# A fitted model's guesses for known or invented materials (not simulated directly)

| formula | symmetry | case | functional | remark | ionization energy [eV] |
|---|---|---|---|---|---|
| Tl2Na2Cd2S5 | C2/m | (10-1) surface | ML-r2SCAN meta-GGA | - | 5.00 |
| orthorhombic CuAgS (010) | Cmcm | - | ML-r2SCAN meta-GGA | - | 5.12 |
| MgScHfN3 | Imm2 | (010) surface | ML-r2SCAN meta-GGA | - | 3.97 |
| CaAl2O2 | C2/c | (111) surface | ML-r2SCAN meta-GGA | - | 3.54 |
| Ho3O4I | Cmcm | (130) surface | ML-r2SCAN meta-GGA | 4f levels left out | 5.29 |
| Li4CaN2 | I41/amd | (001) surface | ML-r2SCAN meta-GGA | - | 2.60 |
| trigonal Ba$_3$LuSbTeS$_3$ (10$\bar{1}$0) | P$\bar{3}$ | - | ML-r2SCAN+rVV10 | - | 3.11 |
| trigonal Hg$_2$TeCl$_2$ (0001) | P$\bar{3}$m1 | - | ML-r2SCAN meta-GGA | - | 6.87 |